compound  symmetry  case  theory  lattice thermal diffusivity (D_lat) [mm²/s]
MgZnS2  I-42d, no. 122  at a temperature of 300 K  ML-r2SCAN+rVV10  9.0